Estimates for ideal, clean interfaces

Q: What does ML-predicted r2SCAN+rVV10 give for Ti2AlC(0001)/LaCu2(0001)?
A: The ideal work of separation is 3.8 J/m2.

Q: What does ML-predicted r2SCAN+rVV10 give for the Re(0001)/Ti-terminated Ti2SC(0001) interface (remark: this method has passed no lab check, and failed one on pairs that react)?
A: The ideal work of separation is 5.1 J/m2.

Q: What does ML-predicted r2SCAN+rVV10 give for Cu(100)/NbGa3(101)?
A: The ideal work of separation is 3 J/m2.

Q: What does ML-predicted r2SCAN+rVV10 give for Zr3Si(110)/Ir2Si(010)?
A: The ideal work of separation is 5 J/m2.